Values estimated by a neural network for known or invented materials (not calculations).

ML-r2SCAN+rVV10 with HSE06 band edges run on Pd(111)/ZnGa2O4(001) interface finished: Schottky barrier Φn = 1.69 eV
ML-r²SCAN run on Mg6Cd3Hg3Se4S8 in Pmn21 finished: optical dielectric constant = 5.31
ML-HSE06+D3 run on SiSe in P21/c finished: predicted bandgap energy = 0.93 eV
ML-r²SCAN run on Y3ScZn12P3N9 in R3m, (10-14) surface finished: surface formation energy = 1.12 J/m2
ML-r²SCAN run on ScTaAg4Te4O14 in R3m, temperature: 300 finished: isotropic average of the lattice thermal conductivity tensor at 300 K without isotopic disorder (phonon Boltzmann equation, r2SCAN meta-GGA) = 0.81 W/(m·K)
ML-r2SCAN+U+rVV10 run on Sc3MgI8 in Cmmm finished: effective hole mass = 2.48 m_e
ML-r2SCAN+U run on NbPaBaO6(0001) surface in P-31c finished: ionization potential (IP) = 4.55 eV
an ML model of a calculation of effective masses (r2SCAN on HSE06's structure, without spin-orbit coupling) run on Sm14MoO24 in P1 finished: ⟨mh*⟩ = 8.9 m_e
ML-r2SCAN+rVV10 with HSE06 band edges run on film of orthorhombic Y3Ge4(001) on tetragonal Si3Ge(110) [diamond structure (100)] (remark: this method failed a lab check) finished: Schottky barrier Φn = 0.44 eV
ML-r2SCAN+rVV10 run on VSe2/1L ZrSe2 contact finished: unrelaxed work of adhesion = 0.27 J/m2
ML-r²SCAN run on Cu2NiMg3 in Cmmm finished: formation enthalpy = -0.06 eV per atom
ML-r2SCAN+U run on Ta2Mn3O8 in C2/c finished: shear modulus = 41.7 GPa